# Estimates from a network trained on simulations for possibly hypothetical materials

formula & space group & system & theory & remark & (1+/0) defect level above the top of the valence band [eV] \\
\hline
tetragonal O4 Sn2 Ti1 & P42/mbc, no. 135 & silicon-on-tin substitution (Si_Sn) & ML-r2SCAN with HSE06 band edges & further charges may be stable & 1.18 \\